1. Y2MoO6(10-12) slab [P-3, no. 147]: ML-DFT-r2SCAN IP 6.68 eV